Estimates, from a fitted model

Columns: ML-estimated Debye characteristic temperature [K]; ML-estimated formation energy [eV atom⁻¹]; ML-estimated bulk modulus B [GPa]
Ir₀.₉₅Ru₀.₀₅ is 410 0.03 349
BiCd₂ZrN is 210 -0.49 78
VMnCaO₄F is 440 -2.84 84
CeNa₂As₂ is 250 -0.98 39.8
SrCu2Sb0.2As1.8 is 240 -0.59 64
TbTlGe2Te2S4 is 180 -0.81 28.6
Nb₀.₀₇Ti₀.₉₃Se₂ is 230 -1.20 38.4
cubic GaGeCl [F-43m] is 220 -0.67 28.8
InErO₃ is 410 -2.95 168
TiAsGe is 450 -0.64 117
ZrMnPt is 280 -0.77 147
Sm0.2Dy0.8H3 is 420 -0.62 80
BaNiOsP2 is 290 -0.76 83
OsNbSb is 300 -0.37 177
AuNbTiN is 350 -0.95 216
Cd13Co4La3 is 220 -0.16 71